a (102)-oriented BaUON2 surface (space group P4/mmm) was studied in ML-r2SCAN+U, where its estimated band gap at the surface equals 0.66 eV. Within ML-r2SCAN+rVV10, a (110)-oriented CdTe2 surface (space group Pa-3) is found to have an estimated band gap at the surface of 0.55 eV. Within ML-r2SCAN+rVV10, a (001)-oriented K2Hg3S4 surface (space group C2/c) is found to have an estimated band gap at the surface of 1.92 eV. Within ML-r²SCAN, a (10-2)-oriented CuMg(CrO4)2 surface (space group P2_1/c) is found to have an estimated band gap at the surface of 0.93 eV.